Surrogate-model predictions

the Ca (111) (Fm-3m)/PbI2 (0001) (P63mc) interface was studied in ML-predicted r2SCAN+rVV10 (remark: this method failed a lab check: work of separation), where its ideal work of separation (W_sep) equals 0.98 J m⁻².
Within ML-predicted r2SCAN+rVV10, the MnPS3 (001) (C2/m)/HgI2 (001) (P42/nmc) interface is found to have an ideal work of separation (W_sep) of 0.19 J m⁻².
Within ML-predicted r2SCAN+rVV10, P4/mmm FePd(101) on P6/mmm YGa2(11-20) is found to have an ideal work of separation (W_sep) of 2.99 J m⁻².
Within ML-predicted r2SCAN+rVV10, the Hf2Ge (112) (I4/mcm)/Co2Si (001) (Pnma) interface is found to have an ideal work of separation (W_sep) of 3.95 J m⁻².
the LaYO3 (110) (Pnma)/InSe (0001) (P63/mmc) interface was studied in ML-predicted r2SCAN+rVV10, where its ideal work of separation (W_sep) equals 0.29 J m⁻².
Within ML-predicted r2SCAN+rVV10, the NdTe (100) (Fm-3m)/PbBrF (001) (P4/nmm) interface (remark: this method failed a lab check: work of separation) is found to have an ideal work of separation (W_sep) of 0.41 J m⁻².
the AuZn (110) (Pm-3m)/InBi (001) (P4/nmm) interface was studied in ML-predicted r2SCAN+rVV10, where its ideal work of separation (W_sep) equals 0.91 J m⁻².
the Pt5Se4 (001) (P21/c)/Ba2NF (10-14) (R-3m) interface was studied in ML-predicted r2SCAN+rVV10 (remark: this method failed a lab check: work of separation), where its ideal work of separation (W_sep) equals 1.42 J m⁻².